{"compound": "Fm-3m LaS(100) on Pm-3m NbIr3(100)", "method": "ML-r²SCAN+rVV10", "remark": "this method failed a lab check", "W_sep [J m-2]": 2.92}
{"compound": "amorphous Ba49Se51", "method": "ML-r²SCAN+rVV10", "remark": "a learned potential made the glass", "per-atom formation energy [eV atom⁻¹]": -1.86}